Estimated by a model fitted to DFT

| compound | method | work of separation [J/m²] |
|---|---|---|
| tetragonal CoPt(001)/tetragonal Hf$_{2}$Ge(101) stack | ML-r²SCAN+rVV10 | 4.29 |
| P63/mmc Ti3AlC2(0001) on P6/mmm SrPd5(10-10) | ML-r²SCAN+rVV10 | 5.03 |